Q: What does ML-r²SCAN+rVV10 give for orthorhombic PdSi (011) deposited on tetragonal Ba₂SnO₄ (001)?
A: The shortest interatomic distance across the interface is 1.66 angstrom.

Q: What does ML-r²SCAN+rVV10 give for hexagonal Hf (0001) deposited on cubic ZrIr₃ (100)?
A: The shortest interatomic distance across the interface is 2.56 angstrom.

Task: estimate the ML-r²SCAN+rVV10 result for monoclinic AlGa₃N₄ (010) [wurtzite (11-20)] deposited on trigonal SiO₂ (011̄1).
Answer: shortest interatomic distance across the interface 1.69 angstrom

Q: What does ML-r²SCAN+rVV10 give for R-3c Al2O3(0001) on Pnnm RuAs2(101)?
A: The shortest interatomic distance across the interface is 2.27 angstrom.

Task: estimate the ML-r²SCAN+rVV10 result for F-43m AlSb(111)B on Cmce P(010).
Answer: shortest interatomic distance across the interface 2.48 angstrom

Q: What does ML-r²SCAN+rVV10 give for hexagonal Ti₃Al (0001) deposited on orthorhombic NiSi (001), coincidence cell 2?
A: The shortest interatomic distance across the interface is 2.41 angstrom.

Task: estimate the ML-r²SCAN+rVV10 result for R-3m BaGeF6(11-20) on I222 Ag2BaSnS4(010).
Answer: shortest interatomic distance across the interface 2.74 angstrom

Task: estimate the ML-r²SCAN+rVV10 result for P42/mbc PdSe(001) on C2/m AlNbO4(001).
Answer: shortest interatomic distance across the interface 2.20 angstrom

Task: estimate the ML-r²SCAN+rVV10 result for hexagonal Ti (101̄0) deposited on cubic K₂Pt (110), coincidence cell 3.
Answer: shortest interatomic distance across the interface 2.46 angstrom

Task: estimate the ML-r²SCAN+rVV10 result for cubic Gd₂O₃ (110) deposited on monoclinic Sr₂B₂O₅ (101).
Answer: shortest interatomic distance across the interface 2.24 angstrom

Task: estimate the ML-r²SCAN+rVV10 result for cubic Cu (100) deposited on trigonal Er₂O₂Se (011̄1).
Answer: shortest interatomic distance across the interface 2.09 angstrom

Q: What does ML-r²SCAN+rVV10 give for tetragonal InGaP₂ (112) [zincblende (110)] deposited on cubic SiC₂N₄ (111)?
A: The shortest interatomic distance across the interface is 1.95 angstrom.